Estimates for ideal, clean interfaces

estimated r2SCAN+rVV10 run on P4/mmm CoPt(100) on P-3m1 CaCd2As2(0001) (remark: this method failed a lab check: work of separation) finished: ideal work of separation = 2.27 J m-2
estimated r2SCAN+rVV10 run on cubic Na₂S(111) with a tetragonal SnO₂(100) overlayer finished: ideal work of separation = 0.56 J m-2
estimated r2SCAN+rVV10 run on tetragonal La₂O₂Te(101) with a hexagonal YGa₂(10-11) overlayer (remark: this method failed a lab check: work of separation) finished: ideal work of separation = 0.91 J m-2
estimated r2SCAN+rVV10 run on I4/mmm Y2BiO2(001) on Fm-3m Au(110) finished: ideal work of separation = 2.97 J m-2
estimated r2SCAN+rVV10 run on cubic CdTe(110) with an orthorhombic Ba₂ZnAs₂(010) overlayer finished: ideal work of separation = 0.5 J m-2
estimated r2SCAN+rVV10 run on CsCl-type HoHg(111) with an orthorhombic AuSn₄(001) overlayer finished: ideal work of separation = 2.25 J m-2
estimated r2SCAN+rVV10 run on Pb(001) on PtCoO2(11−20) (delafossite structure) (remark: this method has passed no lab check, and failed one on pairs that react) finished: ideal work of separation = 1.65 J m-2
estimated r2SCAN+rVV10 run on trigonal CaMg₂Bi₂(0001) with a Cu3Au-type PaIr₃(100) overlayer (remark: this method failed a lab check: work of separation) finished: ideal work of separation = 2.67 J m-2